Estimates for ideal, clean interfaces

Compound & Functional & Remark & Result \\
\hline
Ga(010) on VC(110) (rock salt structure) & estimated r2SCAN+rVV10 & this method has passed no lab check, and failed one on pairs that react & ideal work of separation (W_sep) 2.97 J/m^2 \\
Fd-3m YRh2(100) on Fd-3m LuRh2(100) & estimated r2SCAN+rVV10 & - & separation work 4.69 J/m^2 \\
P6322 Ni3N(0001) on Cmc21 Bi2SiO5(100) & estimated r2SCAN+rVV10 & this method failed a lab check: work of separation & separation work 1.91 J/m^2 \\
orthorhombic AlInN2(110) [wurtzite (10-10)]/rhombohedral RbNdSe2(10-11) junction & estimated r2SCAN+rVV10 & - & separation work 0.74 J/m^2 \\
hexagonal Ru(10-10)/rhombohedral RbLaSe2(10-14) junction & estimated r2SCAN+rVV10 & this method failed a lab check: work of separation & separation work 1.86 J/m^2 \\
rhombohedral MoB2(10-11)/monoclinic BiSe2(100) junction & estimated r2SCAN+rVV10 & this method failed a lab check: work of separation & separation work 2.67 J/m^2 \\
hexagonal Co(10-10)/rhombohedral KErTe2(11-20) junction & estimated r2SCAN+rVV10 & this method failed a lab check: work of separation & separation work 1.45 J/m^2 \\
cubic BAs(100)/tetragonal BaS3(001) junction & estimated r2SCAN+rVV10 & - & separation work 1.12 J/m^2 \\